Within ML-r²SCAN, Pt15Ir2FeMg18 [No. 65] is found to have a lowest plasmon frequency of 16 eV.

Al4MgSr [No. 191] was studied in ML-r²SCAN, where its lowest plasmon frequency equals 13 eV.

Within ML-r²SCAN, Sn2Mg8Si [No. 12] is found to have a lowest plasmon frequency of 13 eV.

Within ML-r²SCAN, SnZr4La2Si3 [No. 115] is found to have a lowest plasmon frequency of 15 eV.